All results below come from a machine-learned surrogate that estimates what the named method would give; none is a calculation or measurement. Some random noise has been added.

Within the ML-estimated HSE06 approximation, the association energy (neutral defects, positive if bound) for the H-W pair ($\mathrm{H_{Si}}$–$\mathrm{W_{i}}$) in zinc blende SiGe (modeled as an ordered alloy) takes the value about 1.7 eV.
The incremental binding energy (separate cluster and interstitial minus the combined complex, all neutral) for a single As3V defect in elemental silicon with one Ru atom in an interstitial position attached, according to ML-estimated HSE06, is 1.9 eV.
[ML-estimated HSE06] The binding energy Eb (neutral pair from neutral constituents, positive means attraction) for the Zr-P pair (Zr(i)–P(Ge)) in zinc-blende SiGe (ordered alloy structure) is 0.71 eV.
ML-estimated HSE06 binding energy (positive if they attract) (between neutral defects) for a complex of a substitutional bismuth atom and a substitutional sodium atom in diamond-cubic Ge (Fd-3m, #227): 2.4 eV.
We report the ML-estimated HSE06 binding energy of the complex (neutral defects, energy cost of separating the pair) for the (Ti_i + Li_i) complex in diamond-cubic germanium as 0.9 eV.
For the complex formed by the Ti interstitial and Te on a lattice site in diamond-cubic germanium (Fd-3m), ML-estimated HSE06 gives the binding energy (positive if they attract) (between neutral defects) as about 1.0 eV.
The value we adopt for the ML-estimated HSE06 association energy (isolated defects minus complex) for neutral defects of a pair made of Ta on a lattice site and Zr on a lattice site in α-germanium is 2.0 eV.
ML-estimated HSE06 puts the binding energy of the complex for neutral defects (> 0 is attractive) for the complex formed by Sc substituting for Si and Sr substituting for Ge in zinc blende Si₀.₅Ge₀.₅ (F4̄3m, #216, long-range-ordered alloy) at 2.6 eV.
The total cluster binding energy that ML-estimated HSE06 assigns to a vacant site bordered by one As and one In in substitutional positions in α-Ge (remark: all defects neutral) is about 2.9 eV.
The entry for a pair made of Al at an interstitial site and Ti at an interstitial site (Al(i)–Ti(i)) in α-Ge records the ML-estimated HSE06 binding energy of the complex for neutral defects (> 0 is attractive) as about 1.0 eV.
With the ML-estimated HSE06 functional, the binding energy for neutral defects (positive means attraction) for a La–Li defect pair ($\mathrm{La_{Si}}$–$\mathrm{Li_{Si}}$) in zinc-blende SiGe (ordered alloy structure) works out to 1.52 eV.
ML-estimated HSE06 interstitial binding energy (relative to the existing neutral cluster and a distant neutral interstitial, positive if bound) for the Cr_i defect attached to a vacancy whose nearest neighbours include four Ge in diamond cubic Si: about 2.74 eV.
With ML-estimated HSE06, the vacancy-dopant cluster binding energy (amount by which the neutral cluster lies below all its isolated neutral parts) for the dopant-decorated vacancy SGa3V in Si-I is 6.6 eV.
Our ML-estimated HSE06 estimate of the binding energy for neutral defects (> 0 is attractive) for the Cr–Fe complex (Cr_{i}–Fe_{i}) in diamond-cubic Ge is 1.9 eV.
